{"formula": "Hf7 Ir6 Ti7", "sg": "P6_3mc", "xc": "ML-DFT-r2SCAN", "mean interband ε″ (800–2500 nm)": 40.2}
{"formula": "Bi3 Li4", "sg": "I4/mmm", "xc": "ML-DFT-r2SCAN", "mean interband ε″ (800–2500 nm)": 13.7}
{"formula": "Al2 Sn1 Y1", "sg": "P4/mmm", "xc": "ML-DFT-r2SCAN", "mean interband ε″ (800–2500 nm)": 37.7}
{"formula": "Sc2AsSe", "sg": "P63/mmc", "xc": "ML-r2SCAN+rVV10", "mean interband ε″ (800–2500 nm)": 6.6}
{"formula": "Ir6 Mn1 Nb1", "sg": "P4/mmm", "xc": "ML-DFT-r2SCAN", "mean interband ε″ (800–2500 nm)": 50.1}
{"formula": "Y2Pd3In", "sg": "Fmmm", "xc": "ML-DFT-r2SCAN", "mean interband ε″ (800–2500 nm)": 34.9}
{"formula": "Au3 Bi1", "sg": "P6_3/mmc", "xc": "ML-DFT-r2SCAN", "mean interband ε″ (800–2500 nm)": 48.4}
{"formula": "Y3P2Ti7", "sg": "R-3m", "xc": "ML-DFT-r2SCAN", "mean interband ε″ (800–2500 nm)": 39.7}
{"formula": "YNiAs2", "sg": "P4/nmm", "xc": "ML-DFT-r2SCAN", "mean interband ε″ (800–2500 nm)": 39.7}
{"formula": "Ca2 Ga2 Np12 Y1 Zn1", "sg": "F-43m", "xc": "ML-DFT-r2SCAN", "mean interband ε″ (800–2500 nm)": 60.2}
{"formula": "Ti3IrTe6", "sg": "R-3", "xc": "ML-DFT-r2SCAN", "mean interband ε″ (800–2500 nm)": 26.8}
{"formula": "Al1 Rh2 Y2 Zn1", "sg": "Ibam", "xc": "ML-DFT-r2SCAN", "mean interband ε″ (800–2500 nm)": 43.1}
{"formula": "Ca2PdCuP2", "sg": "P-6m2", "xc": "ML-DFT-r2SCAN", "mean interband ε″ (800–2500 nm)": 8.6}
{"formula": "Fe3 Mn15 Sn10 Ti12", "sg": "P-31m", "xc": "ML-DFT-r2SCAN", "mean interband ε″ (800–2500 nm)": 33.5}
{"formula": "Ga6 Rh7 Y4", "sg": "Im-3m", "xc": "ML-DFT-r2SCAN", "mean interband ε″ (800–2500 nm)": 38.3}
{"formula": "Fe6 Te1 Zr1", "sg": "P4/mmm", "xc": "ML-DFT-r2SCAN", "mean interband ε″ (800–2500 nm)": 39.6}
{"formula": "Ti6SiBi2", "sg": "P-62m", "xc": "ML-DFT-r2SCAN", "mean interband ε″ (800–2500 nm)": 42.2}
{"formula": "Ag5 Au2 Bi1", "sg": "Immm", "xc": "ML-DFT-r2SCAN", "mean interband ε″ (800–2500 nm)": 45.9}
{"formula": "B3 Ba2 Ca1 Ga4", "sg": "P-4m2", "xc": "ML-DFT-r2SCAN", "mean interband ε″ (800–2500 nm)": 23.3}
{"formula": "Mo5 Ni1 W6", "sg": "Immm", "xc": "ML-DFT-r2SCAN", "mean interband ε″ (800–2500 nm)": 56.0}
{"formula": "Ba3 Mg1 S8 Y3", "sg": "R-3m", "xc": "ML-r2SCAN+rVV10", "mean interband ε″ (800–2500 nm)": 0.3}
{"formula": "HfNiRh4In2", "sg": "P4/mmm", "xc": "ML-DFT-r2SCAN", "mean interband ε″ (800–2500 nm)": 36.0}
{"formula": "Au2 Ca1 S2 Ti1", "sg": "P-3m1", "xc": "ML-DFT-r2SCAN", "mean interband ε″ (800–2500 nm)": 20.0}
{"formula": "Sc2TiPd5", "sg": "Pbam", "xc": "ML-DFT-r2SCAN", "mean interband ε″ (800–2500 nm)": 36.6}
{"formula": "Ba1 Rh1 Si2", "sg": "Cmcm", "xc": "ML-DFT-r2SCAN", "mean interband ε″ (800–2500 nm)": 22.7}
{"formula": "Hf2 Ir1 Ni1", "sg": "P4/mmm", "xc": "ML-DFT-r2SCAN", "mean interband ε″ (800–2500 nm)": 34.1}
{"formula": "niobium dinitride", "sg": "I4/mmm", "xc": "ML-DFT-r2SCAN", "mean interband ε″ (800–2500 nm)": 5.6}
{"formula": "Ir1 La1 Sn2", "sg": "Cmcm", "xc": "ML-DFT-r2SCAN", "mean interband ε″ (800–2500 nm)": 22.8}
{"formula": "Ag10 In15 K3 La2", "sg": "Cmcm", "xc": "ML-DFT-r2SCAN", "mean interband ε″ (800–2500 nm)": 47.4}
{"formula": "Au1 Ga1 Ir2", "sg": "Fmmm", "xc": "ML-DFT-r2SCAN", "mean interband ε″ (800–2500 nm)": 40.8}
{"formula": "Cu3 Pd2 Zr1", "sg": "P6/mmm", "xc": "ML-DFT-r2SCAN", "mean interband ε″ (800–2500 nm)": 43.3}
{"formula": "Be2 Ni5 Ta1", "sg": "P4/mmm", "xc": "ML-DFT-r2SCAN", "mean interband ε″ (800–2500 nm)": 34.0}